TiB2(0001) contact on Bi12GeO20(110); ML-r2SCAN+rVV10 with HSE06 band edges (remark: this method failed a lab check); Ec − EF at the interface: 1.25 eV
non-crystalline Al0.77Hf0.23O1.17N0.29; ML-r2SCAN with HSE06's shift (remark: a learned potential made the glass; this method failed a lab check); estimated Eg (Tauc): 4.64 eV
ScZn3 (space group Cmcm); ML-DFT-r2SCAN; incompressibility: 88 GPa
CsLiRhF6 (space group P312); ML-DFT-r2SCAN; CBM effective mass: 30 m₀
amorphous Co95H5 at 2.303 g/cm³; ML-r2SCAN+rVV10 (remark: a learned potential made the glass); Young's modulus of elasticity: 180 GPa
Rb2RhF6 (space group I-42d), rhodium-on-rubidium antisite defect; ML-DFT-HSE06 (remark: further charges may be stable); ε(−/0) − Ev: 3.06 eV
WIr (space group Pmma), (102) surface; ML-DFT-r2SCAN; electron work function: 4.83 eV
K2HgSe (space group Fm-3m); ML-r2SCAN+rVV10 (remark: without LO-TO splitting); highest Γ-point phonon frequency: 137 cm-1
orthorhombic copper zinc silicon selenide, pair of Cu_Zn and Zn_Cu antisite defects, charge: 0; ML-DFT-r2SCAN; E_f (close antisite pair): 0.18 eV
RbCN2H (space group Pbcm); an ML model of an optimally tuned hybrid; estimated band gap: 7.30 eV
film of YNbO4(010) on La2SiO5(100); ML-r2SCAN+rVV10 with HSE06 band edges; valence band lineup (YNbO4 measured from La2SiO5): -0.59 eV
CdZnTe2(001) covered by Pb; ML-DFT-r2SCAN; interfacial energy γ: 0.28 J/m^2
crystalline Hf3AlN4/Al2O3 interface, with 7 interfacial O atoms per nm²; ML-DFT-r2SCAN (remark: a learned potential made the glass); work per unit area to separate the interface without relaxation: 4.74 J/m^2
C38H32O4Ge4 (space group Cmce); ML-r2SCAN+rVV10; CBM effective mass: 4.6 m₀
NaBiOTe (space group P4/nmm); ML-DFT-r2SCAN; high-frequency dielectric constant ε∞ (r2SCAN): 11.9
Na5TlF8 (space group I-4); ML-r2SCAN+rVV10; modulus of elasticity in shear: 23.6 GPa